{"formula": "β-Al₁.₂₅In₀.₅Ga₀.₂₅O₃/β-(Al₀.₃₇₅Ga₀.₆₂₅)₂O₃ heterojunction grown on β-Al₁.₅In₀.₂₅Ga₀.₂₅O₃(010)", "xc": "an ML model of a dielectric-dependent hybrid+SOC", "remark": "this method failed a lab check", "valence-band edge of the first layer above that of the second layer [eV]": -0.12}
{"formula": "PbZrO₃/LaScO₃ heterojunction grown on NaNbO₃(001)", "xc": "an ML model of a dielectric-dependent hybrid+SOC", "remark": "this method failed a lab check", "valence-band edge of the first layer above that of the second layer [eV]": 0.82}
{"formula": "β-(Al₀.₂₅Ga₀.₇₅)₂O₃/β-Al₀.₇₅In₀.₅Ga₀.₇₅O₃ heterojunction grown on β-Al₀.₅Ga₁.₅O₃(2̄01)", "xc": "an ML model of a dielectric-dependent hybrid+SOC", "remark": "this method failed a lab check", "valence-band edge of the first layer above that of the second layer [eV]": -0.37}
{"formula": "BaZrO₃/PbZr₀.₅Ti₀.₅O₃ heterojunction grown on Ba₀.₅Sr₀.₅ZrO₃(001)", "xc": "an ML model of a dielectric-dependent hybrid+SOC", "remark": "this method failed a lab check", "valence-band edge of the first layer above that of the second layer [eV]": -1.10}
{"formula": "PbTiO3/Ba0.5Sr0.5Sn0.75Ge0.25O3 on BiAl0.25Sc0.75O3(001)", "xc": "an ML model of a dielectric-dependent hybrid+SOC", "remark": "this method failed a lab check", "valence-band edge of the first layer above that of the second layer [eV]": 1.64}
{"formula": "La₀.₅Y₀.₅InO₃/BaTiO₃ heterojunction grown on SrZrO₃(001)", "xc": "an ML model of a dielectric-dependent hybrid+SOC", "remark": "this method failed a lab check", "valence-band edge of the first layer above that of the second layer [eV]": -0.31}
{"formula": "La₀.₅Bi₀.₅ScO₃/KTaO₃ heterojunction grown on Ba₀.₅Pb₀.₅HfO₃(001)", "xc": "an ML model of a dielectric-dependent hybrid+SOC", "remark": "this method failed a lab check", "valence-band edge of the first layer above that of the second layer [eV]": 0.50}
{"formula": "BiScO₃/PbHfO₃ heterojunction grown on KTaO₃(001)", "xc": "an ML model of a dielectric-dependent hybrid+SOC", "remark": "this method failed a lab check", "valence-band edge of the first layer above that of the second layer [eV]": 0.06}
{"formula": "β-AlIn₀.₂₅Ga₀.₇₅O₃/β-Al₀.₂₅In₀.₅Ga₁.₂₅O₃ heterojunction grown on β-Al₀.₅Ga₁.₅O₃(2̄01)", "xc": "an ML model of a dielectric-dependent hybrid+SOC", "remark": "this method failed a lab check", "valence-band edge of the first layer above that of the second layer [eV]": -0.45}
{"formula": "β-Ga₂O₃/β-AlGaO₃ heterojunction grown on β-In₀.₅Ga₁.₅O₃(010)", "xc": "an ML model of a dielectric-dependent hybrid+SOC", "remark": "this method failed a lab check", "valence-band edge of the first layer above that of the second layer [eV]": 0.03}
{"formula": "K0.5Na0.5Ta0.5Sb0.5O3/BaSn0.25Ti0.75O3 on PbHfO3(001)", "xc": "an ML model of a dielectric-dependent hybrid+SOC", "remark": "this method failed a lab check", "valence-band edge of the first layer above that of the second layer [eV]": -0.34}
{"formula": "Ba₀.₅Ca₀.₅Hf₀.₂₅Sn₀.₇₅O₃/Ba₀.₅Pb₀.₅TiO₃ heterojunction grown on SrTiO₃(001)", "xc": "an ML model of a dielectric-dependent hybrid+SOC", "remark": "this method failed a lab check", "valence-band edge of the first layer above that of the second layer [eV]": -1.73}
{"formula": "β-(Al₀.₇₅Ga₀.₂₅)₂O₃/β-AlIn₀.₅Ga₀.₅O₃ heterojunction grown on β-In₀.₅Ga₁.₅O₃(001)", "xc": "an ML model of a dielectric-dependent hybrid+SOC", "remark": "this method failed a lab check", "valence-band edge of the first layer above that of the second layer [eV]": -0.19}
{"formula": "K₀.₅Ag₀.₅NbO₃/LaScO₃ heterojunction grown on Ba₀.₅Sr₀.₅Zr₀.₅Ti₀.₅O₃(001)", "xc": "an ML model of a dielectric-dependent hybrid+SOC", "remark": "this method failed a lab check", "valence-band edge of the first layer above that of the second layer [eV]": 0.44}
{"formula": "β-(Al₀.₃₇₅Ga₀.₆₂₅)₂O₃/β-(In₀.₁₂₅Ga₀.₈₇₅)₂O₃ heterojunction grown on β-Al₀.₅In₀.₂₅Ga₁.₂₅O₃(010)", "xc": "an ML model of a dielectric-dependent hybrid+SOC", "remark": "this method failed a lab check", "valence-band edge of the first layer above that of the second layer [eV]": 0.06}
{"formula": "Ba0.5Ca0.5SnO3/SrHfO3 on SrHfO3(001)", "xc": "an ML model of a dielectric-dependent hybrid+SOC", "remark": "this method failed a lab check", "valence-band edge of the first layer above that of the second layer [eV]": -0.17}